Compound, Symmetry, Theory, Absorption threshold for vertical transitions at α = 10 μm⁻¹ [eV]
YF3, Pnma, ML-r2SCAN shifted to the HSE06 gap, 10.25
Ba₂Ag₈Se₇, Pmn2₁, ML-r2SCAN shifted to the HSE06 gap, 2.18
lanthanum fluoride, P6₃/m, ML-r2SCAN shifted to the HSE06 gap, 9.76
SrCa₂Sc₂Ge₃O₁₂, C2/c, ML-r2SCAN shifted to the HSE06 gap, 6.50